Estimates for ideal, clean interfaces

NdHg(100) grown on GaSb(100); surrogate r2SCAN+rVV10 (remark: this method failed a lab check: work of separation); work of separation per unit area 2.54 J m-2
Pn-3m Cu2O(110) on P213 FeSi(110); surrogate r2SCAN+rVV10; work of separation per unit area 2.72 J m-2
KNbO3(010) grown on Ba3V2O8(01-12); surrogate r2SCAN+rVV10; work of separation per unit area 1.07 J m-2
P-6m2 MoP(10-11) on I4/mcm KN3(112); surrogate r2SCAN+rVV10 (remark: this method failed a lab check: work of separation); work of separation per unit area 0.94 J m-2